Predictions of a model fitted to DFT for materials that may not exist (not simulated directly):

| Crystal | Space group | Case | Theory | Remark | (0/+1) level relative to the valence band maximum [eV] |
|---|---|---|---|---|---|
| Cs$_{3}$AlN$_{2}$ | P-1 | Ti$_{\mathrm{Al}}$ defect | ML-HSE06 hybrid DFT | further charges may be stable | 1.6 |
| Bi$_{14}$O$_{16}$(SeO$_{4}$)$_{5}$ | C2 | Cl$_{\mathrm{O}}$ defect | ML-HSE06 hybrid DFT | further charges may be stable | 2.4 |
| alpha-La$_{2}$W$_{2}$O$_{9}$ | - | Ta$_{\mathrm{W}}$ defect | ML-DD-RSH-CAM | further charges may be stable | 1.4 |
| dysprosium iodate | P2$_{1}$/c | Pd$_{\mathrm{O}}$ defect | ML-HSE06 hybrid DFT | further charges may be stable; 4f levels left out | 2.5 |
| NaSbTe$_{2}$ | C2/c | Sb$_{\mathrm{Na}}$ defect | ML-r2SCAN with HSE06 band edges | further charges may be stable | 0.8 |
| indium vanadate | P2/c | H$_{\mathrm{i}}$ defect | ML-r2SCAN with HSE06 band edges | further charges may be stable | 2.4 |
| CdBe$_{3}$Se$_{4}$ | R3m | Se$_{\mathrm{Be}}$ defect | ML-r2SCAN+rVV10 with HSE06 band edges | further charges may be stable | 0.3 |
| C$_{8}$H$_{4}$FNO$_{2}$ | P2$_{1}$/c | Va$_{\mathrm{O}}$ defect | ML-r2SCAN+rVV10 with HSE06 band edges | further charges may be stable | 0.4 |